Rough figures, taken from calculations and perturbed at random

α-Al2O3, Ti-on-Al substitution and a single C atom replacing O side by side by approximate HSE06 (remark: C_O–Ti_Al(-3) has rearranged away from the named sites) => binding energy (positive if they attract) (C_O(-2) + Ti_Al(-1) → C_O–Ti_Al(-3)) -0.83 eV